# Machine-learning estimates for real and hypothetical materials

a Pd (100)/CaO (100) stack, coincidence cell 2 was studied in ML-r2SCAN+rVV10 (remark: this method failed a lab check), where its work per unit area to separate the interface into two free surfaces equals 1.17 J m⁻². Within ML-DFT-HSE06, HgB2O4 (I-42d) is found to have an electronic dielectric constant of 3.72. Within ML-DFT-r2SCAN, Mg2Sc3SbSe2S6 (P-1) is found to have a formation energy of -1.66 eV per atom. Si–Ca–O–N glass (27.4 at.% Si, 17.5 at.% Ca, 21 at.% O and 34.2 at.% N) was studied in ML-r2SCAN+rVV10 (remark: a learned potential made the glass), where its formation energy per atom equals -1.98 eV per atom. Within ML-DFT-PBEsol, SnCuZr4 (I422) is found to have a ρ(300 K) of 92 μΩ cm. Au4WSnAl6Y2 (P-4m2) was studied in ML-DFT-r2SCAN, where its elastic shear modulus equals 45.8 GPa. The (211) surface of Sr2GeO4 (Fd-3m) (from the bulk band edges) was studied in ML-DFT-r2SCAN, where its ionisation energy equals 5.00 eV. Within ML-r2SCAN+rVV10 with HSE06 band edges, Bi (0001) deposited on Bi2O3 (−101) is found to have an n-type SBH of 1.67 eV.